Estimated by a model fitted to DFT

Task: estimate the surrogate hybrid DFT (HSE06) result for a complex of a Hf-on-Ge substitution and a Sc-on-Ge substitution in hexagonal GeO2 (remark: shallow levels aren't counted).
Answer: transition level ε(0/−) measured from the VBM 1.95 eV

Q: What does ML-predicted hybrid DFT (HSE06) give for Mo interstitial migration in AlLaO3 [R-3c] (rhombohedral, q=0)?
A: The migration barrier is 1.56 eV.

Task: estimate the surrogate hybrid DFT (HSE06) result for Mo on Ga's site next to Si on Ga's site in β-Ga2O3 [C2/m] (remark: shallow levels aren't counted).
Answer: transition level ε(2+/+) measured from the VBM 2.81 eV

Task: estimate the ML-predicted hybrid DFT (HSE06) result for a complex of a Cl-on-O substitution and a missing O atom in MgO.
Answer: E_bind ((Cl_{O}-v_{O})^{0} formed from Cl_{O}^{+} + v_{O}^{0} + e⁻, isolated defects minus complex) 0.31 eV

Q: What does ML-hybrid DFT (HSE06) give for a complex of a Lu-on-La substitution and a Ta-on-La substitution in A-type La2O3?
A: The E_bind (neutral pair from neutral constituents, isolated defects minus complex) is 0.18 eV.

Q: What does ML-hybrid DFT (HSE06) give for a complex of a Hf-on-In substitution and the vanadium interstitial in bixbyite In2O3 [Ia-3]?
A: The E_bind (EF = Ev + Eg/2, isolated defects minus complex) is -1.07 eV.

Task: estimate the ML-estimated hybrid DFT (HSE06) result for a complex of substitutional Ag and substitutional S in Si.
Answer: E_bind (p-type limit, EF = Ev, isolated defects minus complex) 1.26 eV

Task: estimate the ML-predicted hybrid DFT (HSE06) result for a complex of a Ba-on-Ga substitution and a Fe-on-Ga substitution in GaSb.
Answer: E_bind ((Ba_{Ga}-Fe_{Ga})^{2-} formed from Ba_{Ga}^{-} + Fe_{Ga}^{-}, isolated defects minus complex) -0.14 eV

Task: estimate the ML-estimated hybrid DFT (HSE06) result for Re on Sn's site next to interstitial C in rutile SnO2 [P42/mnm].
Answer: E_bind (EF = Ev + Eg/2, isolated defects minus complex) -1.73 eV

Q: What does estimated hybrid DFT (HSE06) give for a complex of a Li-on-Ga substitution and a missing As atom in GaAs?
A: The E_bind (p-type limit, EF = Ev, isolated defects minus complex) is 1.85 eV.

Task: estimate the ML-hybrid DFT (HSE06) result for a complex of a Hf-on-Zn substitution and the C interstitial in ZnO.
Answer: E_bind (p-type limit, EF = Ev, isolated defects minus complex) -1.87 eV

Q: What does ML-predicted hybrid DFT (HSE06) give for a complex of a S-on-O substitution and the N interstitial in corundum (Al2O3)?
A: The E_bind ((S_{O}-N_{i})^{0} formed from S_{O}^{0} + N_{i}^{0}, isolated defects minus complex) is 0.21 eV.